Surrogate-model predictions

Calculations on the Na–Na complex (Naᵢ–Naᵢ) in low quartz (SiO₂) with estimated HSE yield an E_b (> 0 is attractive) for neutral pair from neutral constituents of 3.46 eV. Calculations on a vacancy of O next to interstitial Cu in monoclinic HfO2 (P21/c) with estimated HSE (remark: shallow levels aren't counted) yield an E_c − ε(+4/+3) of 4.16 eV. Calculations on interstitial Li next to interstitial O in β-Ga2O3 (C2/m) with estimated HSE (remark: shallow levels aren't counted) yield an ε(+1/-1) − E_v of 2.61 eV. Calculations on migration of the C_Si–V_Si pair in diamond-cubic Si (Fd-3m) (-2 charge state) with ML-estimated r²SCAN yield a migration barrier of 2.57 eV. With surrogate r²SCAN, we obtain for As migration by the vacancy mechanism in TiC (Fm-3m) (rock-salt, on Ti's site, paired with a vacancy of Ti) a migration barrier of 4.87 eV. Calculations on the vacancy–P complex (VO–PO) in α-Al₂O₃ with surrogate HSE (remark: shallow levels aren't counted) yield an ε(+2/+1) − E_v of 2.7 eV. Calculations on Ag migration by the vacancy mechanism in Rh (Fm-3m) (fcc, on Rh's site, paired with a vacancy of Rh) with ML-predicted r²SCAN yield a migration barrier of 1.81 eV. Calculations on Ni diffusing interstitially in 3C-SiC (F-43m) (+1 charge state) with ML-HSE yield a migration barrier of 1.68 eV. Calculations on Mo migration by the interstitial mechanism in In2O3 (Ia-3) (bixbyite, charge +3) with estimated r²SCAN yield a migration barrier of 1.77 eV. With ML-estimated HSE, we obtain for Fe on Ga's site next to Se on P's site in zinc-blende GaP (F-43m) an E_b (> 0 is attractive) for Fe_Ga⁻¹ + Se_P⁺¹ ⇌ (Fe_Ga–Se_P)⁰ of 0.71 eV. With surrogate HSE, we obtain for the Sn–Ge complex (SnW–GeW) in 2H-WS₂ (remark: shallow levels aren't counted) an ε(0/-1) − E_v of 0.1 eV. Calculations on the Ti–Sn complex (TiGa–SnGa) in hexagonal GaN with surrogate HSE yield an E_b (> 0 is attractive) for Sn_Ga⁺¹ + Ti_Ga⁰ ⇌ (Sn_Ga–Ti_Ga)⁺¹ of 0.05 eV. Calculations on the W–Al complex (WZr–AlZr) in baddeleyite (ZrO₂) with ML-estimated HSE (remark: shallow levels aren't counted) yield an E_c − ε(+2/+1) of 4.68 eV. Calculations on the Si–Lu complex (SiZr–LuZr) in monoclinic hafnium zirconium oxide (HfZrO₄) (Pc) (atomically ordered alloy) with ML-estimated HSE (remark: shallow levels aren't counted) yield an E_c − ε(-1/-3) of 0.36 eV. Calculations on the Nb–Be complex (NbCa–BeCa) in cubic CaF₂ with ML-HSE yield an E_b (> 0 is attractive) for Be_Ca⁻¹ + Nb_Ca⁻¹ ⇌ (Be_Ca–Nb_Ca)⁻² of 1.05 eV. Calculations on the Ni–Na complex (Niᵢ–Naᵢ) in hafnon (HfSiO₄) with ML-estimated HSE yield an E_b (> 0 is attractive) for Naᵢ⁻¹ + Niᵢ⁻² ⇌ (Naᵢ–Niᵢ)⁻³ of 0.29 eV. With ML-predicted HSE, we obtain for the Ni–Be complex (Niᵢ–Be_Al) in wurtzite AlN an E_b (> 0 is attractive) for Be_Al⁻¹ + Niᵢ⁰ ⇌ (Be_Al–Niᵢ)⁻¹ of 0.51 eV. Calculations on the Se–Cl complex (SeC–ClC) in cubic diamond (C) with ML-estimated HSE yield an E_b (> 0 is attractive) for Fermi energy at mid-gap of 2.29 eV. Calculations on interstitial Co next to interstitial vanadium (V, which isn't a vacancy) in zinc-blende GaSb (F-43m) with surrogate HSE yield an E_b (> 0 is attractive) for neutral pair from neutral constituents of 0.43 eV. With ML-predicted HSE, we obtain for the Sb–N complex (SbSc–NO) in bixbyite Sc₂O₃ (remark: shallow levels aren't counted) an ε(+3/+1) − E_v of 1.19 eV. With surrogate HSE, we obtain for the Sn–Mn complex (SnGe–MnGe) in alpha-quartz GeO₂ an E_b (> 0 is attractive) for Mn_Ge⁺¹ + Sn_Ge⁰ ⇌ (Mn_Ge–Sn_Ge)⁺¹ of 0.15 eV. Calculations on vanadium in an interstitial position complexed with C in an interstitial position in hexagonal La₂O₃ (P-3m1) with estimated HSE (remark: shallow levels aren't counted) yield an ε(+6/+3) − E_v of 2.39 eV. Calculations on a titanium divacancy (VTi–VTi) in rutile (TiO₂) with ML-HSE (remark: shallow levels aren't counted) yield an ε(-4/-8) − E_v of 1.4 eV. With ML-estimated HSE, we obtain for N on O's site next to interstitial O in wurtzite BeO (P63mc) (remark: shallow levels aren't counted) an ε(+3/+2) − E_v of 0.53 eV. With surrogate r²SCAN, we obtain for He diffusing interstitially in fcc Au (Fm-3m) a migration barrier of 0.19 eV. Calculations on W diffusing interstitially in zinc-blende ZnSe (F-43m) (+2 charge state) with ML-predicted r²SCAN yield a migration barrier of 0.86 eV.